1. Cu₂NiSi (P4/nmm): ML-r2SCAN predicted E_gap 0.00 eV